A fitted model's guesses for real and hypothetical materials

Calculations on ScZr2C2N (Immm) with ML-r²SCAN yield a bulk modulus of 225 GPa.
Calculations on amorphous SiTaON (18.6 at.% Si, 14.1 at.% Ta, 57.2 at.% O and 10.1 at.% N) with ML-r²SCAN (remark: a learned potential made the glass) yield a static dielectric constant of 9.0.
Calculations on amorphous Se-Ga-As-Ge (14 at.% Ga, 12 at.% As and 10 at.% Ge, balance Se) with ML-HSE (remark: a learned potential made the glass) yield a predicted gap without tail states of 2.19 eV.
Calculations on tetragonal Fe4Cu5Zn (112) (P4/mmm, tetragonal) with ML-RPBE yield an adsorption energy of C by RPBE of 2.35 eV.
Calculations on amorphous In-Al-Sn-Ta-O (cation ratio In:Al:Sn:Ta = 82:6:7:5) with ML-r2SCAN+rVV10 (remark: a learned potential made the glass) yield a Young's modulus of 111 GPa.
With ML-r²SCAN, we obtain for TlV on top of amorphous SiO2 (remark: a learned potential made the glass) a unrelaxed work of separation of 0.12 J/m².
With ML-r2SCAN+rVV10, we obtain for the interchange of one N atom and one Ti atom in cubic Ti4N3 (I-43d, cubic) (charge: 0) an energy to exchange two nearby atoms of 10.97 eV.
With an ML model of a learned potential, we obtain for amorphous Se-Ga (35 at.% Ga, balance Se) a density of 4.47 g/cm³.
Calculations on the In0.1875Al0.8125As0.375P0.625/In0.5Al0.5P interface, coherently strained to (001)-oriented GaAs with ML-HSE06 + SOC (remark: this method failed a lab check) yield an electron barrier from the first layer into the second of 0.12 eV.
With ML-r²SCAN, we obtain for Ti2AlC on AlGaSb2(110) an interface energy of 0.62 J/m².
With ML-r2SCAN+rVV10, we obtain for BiCl3F (C2/m) a formation energy of -1.26 eV per atom.
Calculations on amorphous silicon boron magnesium oxide (Si0.65B0.2Mg0.15O1.75) with ML-r2SCAN+rVV10 (remark: a learned potential made the glass) yield a Young's modulus of 61 GPa.
With ML-r²SCAN, we obtain for amorphous niobium bismuth oxide (Nb0.61Bi0.39O2.11) (remark: a learned potential made the glass) a static dielectric constant of 28.0.
Calculations on TiGa3 on a BeTe(110) substrate with ML-r2SCAN with HSE06 band edges (remark: this method failed a lab check) yield an electron barrier of 1.71 eV.
Calculations on monoclinic TlNp(CrO4)2 (P2_1/c, monoclinic) with ML-r²SCAN yield a bulk modulus of 29.1 GPa.
Calculations on AgCd on top of amorphous Al2O3 with ML-r²SCAN (remark: a learned potential made the glass) yield a unrelaxed work of separation of 0.53 J/m².
Calculations on rhombohedral ZrNb(PO4)3 (R3c, rhombohedral) with ML-r²SCAN yield a hole mass of 5.5 m_e.
With ML-r²SCAN, we obtain for triclinic Fe4CoNi7 (P-1, triclinic) a plasma frequency of 5.91 eV.
Calculations on RhCrF6 (P-31c) with ML-r2SCAN+U yield a predicted band gap of 2.03 eV.
Calculations on TaNb7Fe16Si8C8 (C2) with ML-r²SCAN yield a bulk modulus of 210 GPa.
With ML-HSE, we obtain for a Ge dopant on a P site (GeP) in orthorhombic InSiP3 (Pnma, orthorhombic) (remark: further charges may be stable) a transition level above valence band (+1/0) of 0.01 eV.
With ML-DFT-LDA, we obtain for monoclinic Ag3Ge2 (40-1) (C2/m, monoclinic) a work function of 4.65 eV.
Calculations on amorphous Si40Ga39Ti18Zr3 oxynitride with 19% N with ML-r²SCAN (remark: a learned potential made the glass) yield a static dielectric constant of 10.2.
Calculations on a Mg dopant on an Al site (MgAl) in monoclinic Al3RuO6 (C2, monoclinic) with an ML model of the study of a defect (r2SCAN, against HSE06's band edges) (remark: further charges may be stable) yield a defect's formation energy in mid-gap, under the growth that favours it of 0.05 eV.